Throughout this document, values are a machine-learned model's estimates of what the named functional would produce, not calculations or measurements. Some random noise has been added.

Next is the dopant-decorated vacancy Bi3SV in Si (Fd-3m) (remark: all defects neutral), where estimated HSE06 puts the total cluster binding energy at 7.89 eV.
Estimated HSE06 pair binding energy (energy of the isolated neutral defects minus that of the neutral pair) for Sb occupying one Si site paired with Mn at a site normally held by Ge at nearest-neighbour distance in SiGe (F-43m): 2.14 eV.
Modelling the 1NN complex of substitutional Hf with an extra Al atom between lattice sites in germanium (remark: all defects neutral) with estimated HSE06, one finds that the defect-defect binding energy is 2.57 eV.
Estimated HSE06 puts the defect-pair binding energy (all species neutral, positive for attraction) for an interstitial vanadium atom and the O-on-Ge substitution side by side in Ge at 3.4 eV.
Checked the estimated HSE06 neutral binding energy (referenced to the two isolated neutral defects, positive if pairing is favoured) for Ta at a site normally held by Si as a nearest neighbour of the Zr interstitial in SiGe and got about 1.67 eV.
Note on a vacant site bordered by three Te and one S in substitutional positions in silicon: total neutral-cluster binding energy with estimated HSE06 is 11.27 eV.
The short answer is that the estimated HSE06 trapping energy (energy released when the neutral cluster binds one more neutral interstitial) for a single Ru interstitial held at a single Al4V defect in Ge (Fd-3m) is 2.49 eV.
